| Crystal | Symmetry | System | Theory | Defect formation enthalpy ΔH_f [eV] |
|---|---|---|---|---|
| CaGa | #63 | neutral calcium-site vacancy, Ca-rich | ML-r2SCAN meta-GGA | 2.3 |
| Cd3(CO3)2 | #2 | neutral oxygen-site vacancy, O-rich | ML-r2SCAN meta-GGA | 4.0 |
| Nb2Al4Rh3 | #160 | neutral aluminum-site vacancy, Al-rich | ML-r2SCAN meta-GGA | 2.3 |
| FeSc8(AsO4)9 | C2 | neutral O vacancy, O-rich | ML-r2SCAN+U | 2.3 |
| Ni2CuY3 | Cmmm | neutral Cu vacancy, Cu-rich | ML-r2SCAN meta-GGA | 0.7 |
| La2RuAu | #123 | neutral lanthanum-site vacancy, La-rich | ML-r2SCAN meta-GGA | 2.3 |
| VTaGe | #139 | neutral tantalum-site vacancy, Ta-rich | ML-r2SCAN meta-GGA | 2.7 |
| Hf2Pa2Ta2N5 | P-6m2 | neutral N vacancy, N-rich | ML-r2SCAN meta-GGA | 3.5 |
| GaP6N11 | #8 | neutral nitrogen-site vacancy, N-rich | ML-r2SCAN meta-GGA | 2.4 |
| Y2ZrIn3 | #123 | neutral zirconium-site vacancy, Zr-rich | ML-r2SCAN meta-GGA | 1.2 |
| ScZr2N2 | #71 | neutral nitrogen-site vacancy, N-rich | ML-r2SCAN meta-GGA | 4.5 |
| Co7IrPt24 | #221 | neutral cobalt-site vacancy, Co-rich | ML-r2SCAN meta-GGA | 1.0 |
| La6CoGe2S14 | P3 | neutral S vacancy, S-rich | ML-r2SCAN meta-GGA | 1.8 |
| KPb3GaNb3O12 | R3 | neutral O vacancy, O-rich | ML-DFT (PBEsol) | 4.5 |
| CaZn3In | #67 | neutral indium-site vacancy, In-rich | ML-r2SCAN meta-GGA | 1.3 |
| V5Mo3O14 | #166 | neutral oxygen-site vacancy, O-rich | ML-r2SCAN meta-GGA | 4.9 |
| NiInO3 | #9 | neutral oxygen-site vacancy, O-rich | ML-r2SCAN meta-GGA | 2.0 |
| Be3Ga8Fe2Cu2Ni3 | P-3m1 | neutral Cu vacancy, Cu-rich | ML-r2SCAN+rVV10 | 0.1 |
| Ge3MoN4 | #30 | neutral nitrogen-site vacancy, N-rich | ML-r2SCAN meta-GGA | 1.8 |
| Sb2TeSe2 | #160 | neutral selenium-site vacancy, Se-rich | ML-r2SCAN+rVV10 | 1.7 |
| Ag3IrF8 | #5 | neutral silver-site vacancy, Ag-rich | ML-r2SCAN meta-GGA | 1.1 |
| Ba7Ta8Te24 | Pm-3m | neutral Te vacancy, Te-rich | ML-r2SCAN meta-GGA | 1.7 |
| CsInH4 | #62 | neutral indium-site vacancy, In-rich | ML-r2SCAN meta-GGA | 1.5 |
| VFe2B4 | #71 | neutral vanadium-site vacancy, V-rich | ML-r2SCAN meta-GGA | 2.9 |
| Sc3AuN | #74 | neutral nitrogen-site vacancy, N-rich | ML-r2SCAN meta-GGA | 4.7 |
| Ca4MgZn5 | #147 | neutral magnesium-site vacancy, Mg-rich | ML-r2SCAN meta-GGA | 1.0 |
| Cu2HfTa | #194 | neutral tantalum-site vacancy, Ta-rich | ML-r2SCAN+rVV10 | 2.6 |
| Co6Ge3Bi4O18 | #1 | neutral germanium-site vacancy, Ge-rich | ML-r2SCAN+U | 6.2 |
| Lu2Sc4WN8 | #44 | neutral nitrogen-site vacancy, N-rich | ML-r2SCAN meta-GGA | 2.5 |
| Ba(SCN)2 | #15 | neutral barium-site vacancy, Ba-rich | ML-r2SCAN meta-GGA | 9.3 |
| MgCd3Te4 | #121 | neutral magnesium-site vacancy, Mg-rich | ML-r2SCAN+rVV10 | 4.0 |
| LaV3O6 | #14 | neutral oxygen-site vacancy, O-rich | ML-r2SCANh | 5.6 |